Compound & Space group & Case & Functional & Work function φ [eV] \\
\hline
copper zinc boride (Cu₃ZnB₂) & C2/m & (201) facet & ML-DFT (r2SCAN) & 4.69 \\